Surrogate-model predictions

Within ML-estimated HSE06, a Si vacancy adjacent to a N dopant on a Si site in zincblende Si0.5Ge0.5 (chemically ordered alloy) is found to have a binding energy of the complex for Fermi energy at mid-gap (energy released on pairing) of 0.8 eV.
A Ti dopant on an In site adjacent to a P dopant on an In site in c-indium oxide was studied in ML-HSE06, where its binding energy of the complex for neutral defects (energy released on pairing) equals 0.37 eV.
An interstitial Cl atom adjacent to a vanadium dopant on a Si site in 4H-silicon carbide was studied in surrogate HSE06 (remark: shallow levels aren't counted), where its (0/2-) transition level above the valence band equals 2.86 eV.
Within ML-HSE06, an interstitial N atom adjacent to a S dopant on an As site in zincblende gallium arsenide (remark: shallow levels aren't counted) is found to have a (+/0) donor level above the valence band of 0.06 eV.